Machine-learning estimates, not calculations

hexagonal Ru(0001)/cubic YPt3(110) by estimated r2SCAN+rVV10 → work of separation 4.31 J m⁻²
I4/mmm Pt2Si(112) on P21/c MoO2(10-1) by estimated r2SCAN+rVV10 → work of separation 1.12 J m⁻²